Estimates for ideal, clean interfaces

Pd (100)/YScO3 (001) interface; ML-estimated r²SCAN+rVV10 (remark: this method failed a lab check: work of separation); work per unit area to separate the interface into two free surfaces 1.8 J m-2
Hf5Te4 (100)/NaBr (110) interface; ML-estimated r²SCAN+rVV10 (remark: this method failed a lab check: work of separation); work per unit area to separate the interface into two free surfaces 0.31 J m-2
ZnGeO3 (0001)/AgCoO2 (0001) interface; ML-estimated r²SCAN+rVV10; work per unit area to separate the interface into two free surfaces 1.25 J m-2
rhombohedral MoS2 (0001)/Ge (111) interface; ML-estimated r²SCAN+rVV10; work per unit area to separate the interface into two free surfaces 0.45 J m-2
Cs2TeBr6 (111)/CdCl2 (0001) interface; ML-estimated r²SCAN+rVV10; work per unit area to separate the interface into two free surfaces 0.2 J m-2
PdGe (011)/Pt (100) interface; ML-estimated r²SCAN+rVV10; work per unit area to separate the interface into two free surfaces 3.59 J m-2
I4/mmm Pa(110) on F-43m CuBr(110); ML-estimated r²SCAN+rVV10 (remark: this method failed a lab check: work of separation); work per unit area to separate the interface into two free surfaces 2.13 J m-2
ScRh3 (100)/CuAlTe2 (001) interface; ML-estimated r²SCAN+rVV10 (remark: this method failed a lab check: work of separation); work per unit area to separate the interface into two free surfaces 2.7 J m-2